Estimated by a model fitted to DFT

According to ML-predicted r2SCAN+rVV10, TaN(10-10) (P-6m2) on top of SrNbO3(101) has an interface separation energy of 2.35 J/m².
At the ML-predicted r2SCAN+rVV10 level, P42/mnm SnO2(110) on C2/c BeP2(11-1) shows an interface separation energy of 1.53 J/m².
According to ML-predicted r2SCAN+rVV10, NdSe(100) on top of TaRuSb(110) (remark: this method failed a lab check: work of separation) has an interface separation energy of 1.9 J/m².
According to ML-predicted r2SCAN+rVV10, P4/mmm NbRu(111) on P4mm PbTiO3(210) (remark: this method failed a lab check: work of separation) has an interface separation energy of 2.41 J/m².
At the ML-predicted r2SCAN+rVV10 level, SrSi6N8(100) on top of MgSb2O6(100) shows an interface separation energy of 3.36 J/m².
According to ML-predicted r2SCAN+rVV10, TiAl(001) on top of KBr(110) (remark: this method failed a lab check: work of separation) has an interface separation energy of 0.51 J/m².
According to ML-predicted r2SCAN+rVV10, cubic TaN(100) on top of RhSi(110) has an interface separation energy of 2.55 J/m².
According to ML-predicted r2SCAN+rVV10, InGaAs2(112) [zincblende (110)] on top of LaYO3(100) has an interface separation energy of 1.25 J/m².
According to ML-predicted r2SCAN+rVV10, CrB(010) on top of MgAl2O4(100) (remark: this method failed a lab check: work of separation) has an interface separation energy of 2.48 J/m².
According to ML-predicted r2SCAN+rVV10, CoAl(110)/Ta-ended TaB2(0001) (remark: this method has passed no lab check, and failed one on pairs that react) has a work of interfacial separation per unit area of 4.95 J/m².
At the ML-predicted r2SCAN+rVV10 level, Be(10-10) on top of RuGe(100) (remark: this method failed a lab check: work of separation) shows an interface separation energy of 3.64 J/m².
At the ML-predicted r2SCAN+rVV10 level, Im-3m Mo(110) on Pm-3m ErMg(111) shows an interface separation energy of 3.13 J/m².
According to ML-predicted r2SCAN+rVV10, ScSb(100) on top of SrGa4(101) has an interface separation energy of 1.05 J/m².
At the ML-predicted r2SCAN+rVV10 level, Cu3Al(001) on top of hexagonal GaN(11-20) (remark: this method failed a lab check: work of separation) shows an interface separation energy of 1.7 J/m².
According to ML-predicted r2SCAN+rVV10, Cmcm YGe(001) on I41/amd Sn(100) has an interface separation energy of 1.4 J/m².
At the ML-predicted r2SCAN+rVV10 level, YH2(111) on top of InVO4(010) (remark: this method failed a lab check: work of separation) shows an interface separation energy of 2.04 J/m².
At the ML-predicted r2SCAN+rVV10 level, CuTe(001) on top of MnTe(10-10) (remark: this method failed a lab check: work of separation) shows an interface separation energy of 0.38 J/m².
According to ML-predicted r2SCAN+rVV10, CoPt(100) on top of InBr(010) (remark: this method failed a lab check: work of separation) has an interface separation energy of 1.21 J/m².
At the ML-predicted r2SCAN+rVV10 level, WN(10-12) on top of TaVO5(100) (remark: this method failed a lab check: work of separation) shows an interface separation energy of 1.32 J/m².
At the ML-predicted r2SCAN+rVV10 level, Pm-3m PdCu3(110) on P-3m1 SrMg2N2(0001) (remark: this method failed a lab check: work of separation) shows an interface separation energy of 1.83 J/m².
According to ML-predicted r2SCAN+rVV10, Nb(100) on top of MnSb(10-10) has an interface separation energy of 2.91 J/m².
According to ML-predicted r2SCAN+rVV10, β-Co(100) on top of LaOF(101) (remark: this method failed a lab check: work of separation) has an interface separation energy of 1 J/m².
According to ML-predicted r2SCAN+rVV10, Hf2Te(100) on top of CoSn2(101) has an interface separation energy of 1.5 J/m².
According to ML-predicted r2SCAN+rVV10, C2/m TaAs2(20-1) on I4/mmm Gd2BiO2(001) has an interface separation energy of 2.66 J/m².
According to ML-predicted r2SCAN+rVV10, KCl(100) on top of CsAgO(110) has an interface separation energy of 0.25 J/m².
At the ML-predicted r2SCAN+rVV10 level, Os(10-10) on top of CoSn2(100) shows an interface separation energy of 3.04 J/m².
According to ML-predicted r2SCAN+rVV10, Fd-3m ZrW2(100) on Pm-3n Nb3Ge(100) has an interface separation energy of 5.85 J/m².
At the ML-predicted r2SCAN+rVV10 level, MgSiN2(010) on top of polar orthorhombic ZrO2(100) shows an interface separation energy of 3.02 J/m².
According to ML-predicted r2SCAN+rVV10, CoSn(10-10) on top of FeB(001) has an interface separation energy of 3.09 J/m².
According to ML-predicted r2SCAN+rVV10, K(110)/VB(101) (remark: this method has passed no lab check, and failed one on pairs that react) has a work of interfacial separation per unit area of 1.17 J/m².
At the ML-predicted r2SCAN+rVV10 level, Pt3Sn(111)/SrMoO4(001) (remark: this method failed a lab check: a work of adhesion's change between two substrates) shows a work of interfacial separation per unit area of 0.7 J/m².
At the ML-predicted r2SCAN+rVV10 level, Ag3Sn(100) on top of tetragonal YSi2(001) shows an interface separation energy of 1.59 J/m².